Estimates from a network trained on simulations for possibly hypothetical materials (not first-principles results):

Calculations on Zr$_{20}$Ag$_3$Au (P4/mnc, no. 128) with ML-r2SCAN yield a modulus of rigidity (G) of 43.2 GPa. With ML-r2SCAN with HSE06 band edges, we obtain for a substitutional N impurity at the O site in CdAlBO$_4$ (I-4, no. 82) (Δμ at the growth limit of lowest defect ΔH$_f$) (remark: further charges may be stable) a defect formation energy at mid-gap of 3.18 eV.